monoclinic LaGaNi (C2/m, #12) | ML-r²SCAN | formation energy -0.60 eV per atom
InAl3P4 (P2) | ML-HSE06+D3 | formation energy -0.59 eV per atom
monoclinic Ag<sub>3</sub>YBi<sub>2</sub>Se<sub>6</sub> (C2/m, #12) | ML-r²SCAN+rVV10 | formation energy -0.66 eV per atom
TmInO3 (Pnma) | ML-r²SCAN+rVV10 | formation energy -2.92 eV per atom